amorphous As16Si7S77 by ML-hybrid DFT (HSE06) (remark: a learned potential made the glass) => estimated gap without tail states 3.04 eV
amorphous Si$_{0.58}$Al$_{0.28}$Sc$_{0.14}$O$_{x}$N$_{y}$ (N/(N+O) = 0.32) by ML-hybrid DFT (HSE06) (remark: a learned potential made the glass) => estimated gap with tail states 4.26 eV
amorphous Ga41Y31La28 oxide by ML-hybrid DFT (HSE06) (remark: a learned potential made the glass) => estimated gap with tail states 4.76 eV
amorphous Si$_{0.7}$La$_{0.25}$Ta$_{0.05}$O$_{x}$N$_{y}$ (N/(N+O) = 0.33) by ML-DFT (r2SCAN) (remark: a learned potential made the glass) => estimated gap with tail states 3.11 eV